Estimates, from a fitted model

For each compound: ML-estimated band gap [eV]; ML-estimated thermal conductivity k [W/(m K)]; ML-estimated enthalpy of formation [eV/atom]; ML-estimated volume per atom [Å³]
monoclinic indium(III) chloride (C2/m, no. 12) is 5.15 1.7 -1.4 26.6
TiKSe2 is 0.84 1.4 -1.4 23.9
potassium indium gallium sulfide (KIn0.95Ga0.05S2) is 3.07 1.8 -1.1 27.3
NbO0.89N0.2Cl0.8 is 1.03 3.9 -2.1 16.31
Ge0.97Sn0.03V4Se8 is 0.23 1.4 -0.80 20.3
CuInSiS4 is 2.57 1.7 -0.73 21.2
HfSeS is 1.51 6.0 -1.6 23.6
lithium tin lead sulfide (Li2SnPbS4) is 1.97 1.3 -0.9 21.6